These notes report only estimates from a machine-learned model of what the named methods would give, not calculations or measurements. Some random noise has been added.

The ML-predicted r2SCAN meta-GGA functional places the relaxed work of separation (impurity left on the energetically preferred surface) for Pd (111) on Pt-terminated PtCoO2 (0001) with oxygen impurities at 1.3e15 cm⁻² trapped beneath the film (remark: not checked against measurements) at 2.7 J m-2.
In the case of a complex of Ag at an interstitial site and O at an interstitial site in Si, the binding energy Eb (positive means attraction) for neutral pair from neutral constituents from ML-predicted HSE06 hybrid DFT is 0.11 eV.
The dopant segregation energy (best interface site relative to the semiconductor interior, negative if the interface is preferred) that ML-predicted r2SCAN meta-GGA assigns to vanadium at an interstitial site in the interfacial region of Ru2Si/SiGe (001) (remark: an idealized interface) is -2.1 eV.
We report the ML-predicted HSE06 hybrid DFT interstitial trapping energy (energy before capture minus energy after, neutral charge states throughout) for the vacancy-centred Te3V cluster in diamond cubic Si (No. 227) after capturing interstitial hydrogen as about 2.8 eV.
The ML-predicted r2SCAN meta-GGA value of the dopant segregation energy (positive if the dopant prefers the semiconductor interior to every interface site) for the Na_i defect at the plane of contact between Ni3Ge and Si (110) (remark: an idealized interface) is -1.7 eV.
Note on the Ni-Cu pair (Ni(i)–Cu(i)) in zinc-blende SiGe (modeled as an ordered alloy): binding energy (neutral defects, energy released on pairing) with ML-predicted HSE06 hybrid DFT is 0.6 eV.
Note on the Pd_i defect at the Si (110) face beneath a layer of Na (bcc) (remark: an idealized interface): dopant segregation energy (positive if the dopant prefers the semiconductor interior to every interface site) with ML-predicted r2SCAN meta-GGA is -1.39 eV.
ML-predicted HSE06 hybrid DFT incremental interstitial binding energy for the Hf_i defect trapped by a vacancy with four Te on neighbouring lattice sites in diamond cubic Si (Fd-3m) (remark: all defects neutral): 0.1 eV.
With ML-predicted HSE06 hybrid DFT, the binding energy (positive if they attract) (between neutral defects) for S on O's site next to Sc on Zn's site in wurtzite ZnO (P63mc) is -0.64 eV.
With ML-predicted r2SCAN meta-GGA, the work of separation for a film of Ca (111) on TiSi (210) with 5.5 atoms/nm² of nitrogen at the interface (remark: not checked against measurements) is 1.3 J m-2.
